The following values are all machine-learning estimates of the named functional's results, rather than calculations or measurements. Some random noise has been added.

The ML-estimated r2SCAN number for the dopant segregation energy of an extra Ta atom between lattice sites located at the Si(110)/PdSn4 (relaxed from COD 1536196) boundary (remark: an idealized interface) is about -0.94 eV.
Our ML-estimated r2SCAN+rVV10 estimate of the relaxed interfacial work of separation for an overlayer of Pb(111) on rutile-type MgF2(110) with 9.5 H atoms per square nanometre at the buried interface (remark: this method failed a lab check: a work of adhesion's change between two substrates) is 0.4 J/m2.
Modelling interstitial Ag added to a cluster of one In substituted next to a vacancy in Si with ML-estimated HSE06, one finds that the interstitial trapping energy (energy before capture minus energy after, neutral charge states throughout) is 3.81 eV.
System: the amorphous La0.9Ga0.1O1.5/SiGe(001) interface with a single Ta interstitial (remark: an idealized interface; a learned potential made the glass); functional: ML-estimated r2SCAN; segregation energy (negative when the best interface site is more stable than a site inside the semiconductor): -3.5 eV.
The pairing energy (isolated neutral defects minus neutral pair, positive if bound) that ML-estimated HSE06 assigns to Si at a site normally held by La immediately neighbouring the Al_La substitutional defect in hexagonal La2O3 is 0.8 eV.
If ML-estimated r2SCAN is used for the TiN(001)/B-ended CuAl2-type Ta2B(001) boundary decorated with B at 8.2 atoms per nm² (remark: not checked against measurements), the resulting impurity-modified work of separation is about 1.73 J/m2.
